According to ML-r2SCAN meta-GGA, monoclinic Ba2PtIn2 in C2/m, #12 has an α_s (opaque sample) of 45.9 %.

At the ML-HSE06 hybrid DFT level, cubic CdMnIn4O8 in F-43m, #216 shows a predicted minimum direct energy gap of 1.55 eV.

At the ML-r2SCAN meta-GGA level, tetragonal MgAg6Au in P4/mmm, #123 shows a compressional wave velocity of 3.68 km/s.

According to ML-r2SCAN meta-GGA, rhombohedral La7Se3SF13 in R-3m, #166 (at 300 kelvin) has a four-phonon scattering as a percentage of all scattering of heat-carrying phonons of 9.0.

At the ML-r2SCAN meta-GGA level, cubic Ti4Nb4SnPdS16 in Pm-3m, #221 shows a free-carrier plasma energy without interband screening of 1.67 eV.

According to ML-r2SCAN meta-GGA, tetragonal ErIn2Rh2 in I4/mmm, #139 has an imaginary part of the interband dielectric function at 5 eV of 7.13.

According to ML-r2SCAN+rVV10, triclinic Tl2SnSe3 in P-1, #2 has a universal anisotropy index (5G_V/G_R + K_V/K_R − 6) of 2.16.

According to ML-r2SCAN meta-GGA, Nb8PdSi2Sb4 in I-42m has an atomic volume of 18.5 Å^3/atom.

At the ML-r2SCAN+rVV10 level, orthorhombic Ba5As2Se2 in Ima2, #46 shows a predicted ∂E_g/∂(ln V) of 0.21 eV.

According to ML-r2SCAN meta-GGA, triclinic RbLiSnAs2 in P1, #1 has a r²SCAN bandgap excluding SOC of 0.97 eV.

According to ML-r2SCAN+rVV10 shifted to the HSE06 gap, monoclinic Cr4H14Br4N2Ge in Pc, #7 has a Δn(589 nm) of 0.115.

According to ML-r2SCAN meta-GGA, orthorhombic MgAgAsO4 in Pnma, #62 has an electron polaron binding energy E_p of 97 meV.